Values estimated by a neural network for known or invented materials.

At the ML-r2SCAN with HSE06 band edges level, Cu on Al's site in KAlGaCuO4 [Pban] (remark: further charges may be stable) shows a transition level above valence band (0/-1) of 1.53 eV.
According to ML-HSE06 hybrid DFT, V$_{Rb}$ in RbNaTlGaF$_6$ [F$\bar{4}$3m, No. 216] (remark: further charges may be stable) has a transition level above valence band (0/-1) of 0.79 eV.
At the ML-r2SCAN with HSE06 band edges level, K on Ba's site in Ba2MgC6O6As6 [P-1] (remark: further charges may be stable) shows a transition level above valence band (0/-1) of 0.45 eV.
According to ML-r2SCAN with HSE06 band edges, V$_{Cu}$ in Cu$_2$AlBSe$_4$ [I$\bar{4}$, No. 82] (remark: further charges may be stable) has a transition level above valence band (0/-1) of 0.09 eV.